Formula; Space group; Case; Theory; Remark; Result
monoclinic Pb2Ga2GeO7; P21, monoclinic; -; ML-DFT (r2SCAN); -; highest electromechanical coupling k² in the thickness-shear mode 1.6 %
rhombohedral Ca2NCl; R-3m, rhombohedral; (0001) facet; ML-DFT (r2SCAN); -; E − E_VBM of occupied surface states 0.212 eV
Sn7Si9; Pm; -; ML-DFT (r2SCAN); -; maximum harvesting FOM (e31,f)²/(ε_0ε_r) 0.00 GPa
Tl4V6Fe25Rh5; R-3m; -; ML-DFT (r2SCAN); -; mean imaginary dielectric constant ε₂ due to interband transitions at wavelengths of 800 to 2500 nm 49.2
orthorhombic La2AuAlSe5; Cmc21, orthorhombic; -; ML-r2SCAN+rVV10 shifted to the HSE06 gap; -; estimated excess of the optical onset over the energy gap 0.306 eV
tetragonal BaSe3(001) on top of zinc-blende ZnTe(110); -; -; ML-r2SCAN+rVV10; -; closest atomic contact across the interface 2.49 Å
tetragonal ErPtSi; I41md, tetragonal; -; ML-DFT (r2SCAN); -; mean imaginary dielectric constant ε₂ due to interband transitions at wavelengths of 800 to 2500 nm 30.9
orthorhombic TaFeTe5; Cmcm, orthorhombic; neutral tantalum vacancy defect (Vac_{Ta}); ML-r2SCAN+rVV10; -; change in net spin moment caused by a single vacancy 0.005 μ_B
CoCuPt; P4/mmm; -; ML-DFT (r2SCAN); -; resistivity–mean free path product along the best axis 7.4 ×10⁻¹⁶ Ω m²
tetragonal Ta3Mn2AlIr4Rh2; I4/mmm, tetragonal; -; ML-DFT (r2SCAN); -; absolute spin polarisation at the Fermi level 0.5 %
trigonal K6Ag3HgAs2F17; P-3m1, trigonal; -; ML-r2SCAN+rVV10; -; total magnetic moment per atom 0.000 μB/atom
orthorhombic BaCa2B2Ge2; Immm, orthorhombic; -; ML-DFT (r2SCAN); -; 550 nm reflectance 37.6 %
tetragonal ScIr7Ge2; I4/mmm, tetragonal; -; ML-DFT (r2SCAN); -; ε2 at 1.5 eV excluding the intraband (Drude) term 29.8
trigonal MnVCl6; P3m1, trigonal; -; ML-r2SCAN+U+rVV10 shifted to the HSE06 gap; -; direct absorption onset at α = 1 μm⁻¹ 1.71 eV
monoclinic KMgZrF7; P21/c, monoclinic; -; ML-r2SCAN shifted to the HSE06 gap; -; estimated excess of the optical onset over the energy gap 0.072 eV
Ti4AsSe5; C2/m; -; ML-DFT (r2SCAN); -; bulk resistivity times mean free path along the axis where the product is largest 72 ×10⁻¹⁶ Ω m²
monoclinic Mg2YVO6; C2/m, monoclinic; -; ML-DFT (r2SCAN); -; elastic constant C12 76 GPa
Cmcm CaPtO3(010) on P-421m BaSe3(100); -; -; ML-r2SCAN+rVV10 with HSE06 band edges; -; barrier height for electrons going from BaSe3 to CaPtO3 1.07 eV
monoclinic La2Pd6Au; C2/m, monoclinic; -; ML-DFT (r2SCAN); -; bulk resistivity times mean free path along the axis where the product is largest 31.4 ×10⁻¹⁶ Ω m²
In7Se10; R32; N on Se's site; ML-hybrid DFT (HSE06); further charges may be stable; (0/-) CTL below the CBM 1.21 eV
cubic CaGa7; Fm-3m, cubic; -; ML-DFT (r2SCAN); -; volume-normalized absorption cross section of a small nanosphere in water (700–1350 nm) 1.00 μm²/μm³
cubic Zr2Co6B; Fm-3m, cubic; -; ML-DFT (r2SCAN); -; volume-normalized absorption cross section of a small nanosphere in water (400–700 nm) 8.07 μm²/μm³
orthorhombic CaMn3O4; Ama2, orthorhombic; -; ML-PBEsol+U; -; highest electromechanical coupling k² in the thickness-shear mode 11.7 %
cubic BaHg3F8; Pm-3m, cubic; at 300 K; ML-DFT (r2SCAN); -; median speed of heat-carrying phonons 1.61 km s⁻¹
monoclinic BaGa2O4; C2, monoclinic; -; ML-r2SCAN shifted to the HSE06 gap; -; estimated excess of the optical onset over the energy gap 0.072 eV
monoclinic K2HfTi3Zn2CdO12; Pm, monoclinic; -; ML-r2SCAN + SOC; -; valence-band spin splitting 0.11 meV
hexagonal SrHfSi3O9; P-6c2, hexagonal; -; ML-r2SCAN + SOC; -; CB spin splitting 0.0 meV
trigonal BaRb2(CO3)2; P-3, trigonal; -; ML-r2SCAN+rVV10; -; estimated minimum vertical gap between the valence and conduction bands 4.44 eV
tetragonal Au3In; I4/mmm, tetragonal; -; ML-DFT (r2SCAN); -; bare intraband plasma frequency ħω_p 8.32 eV
glassy indium-antimony-selenium (19 at.% In, 22 at.% Sb and 59 at.% Se); -; -; ML-r2SCAN+rVV10; a learned potential made the glass; avg. bond length 2.687 Å
monoclinic ZrScTiGaBRh2; Pm, monoclinic; -; ML-DFT (r2SCAN); -; ε2 at 1.5 eV excluding the intraband (Drude) term 21.7
tetragonal Na8N2Se; I41md, tetragonal; selenium-on-nitrogen antisite defect (Se_{N}), in the growth that favours it most; ML-r2SCAN with HSE06 band edges; further charges may be stable; ΔEf(q = 0) with the Fermi energy at the VBM 1.60 eV